These calculated values have been blurred a little, so none is exact

approximate HSE run on 2H-MoS2 (P63/mmc), N on S's site next to Nb on Mo's site finished: double acceptor level (1-/2-) above E_v = 0.57 eV